- MgMnB14 (#149): ML-HSE06, on the structure from r²SCAN ion-clamped dielectric constant from the HSE06 hybrid functional 10
- CaVO(PO4) (#15): ML-r²SCAN+U and HSE06 clamped-ion dielectric permittivity ε(∞) 3.7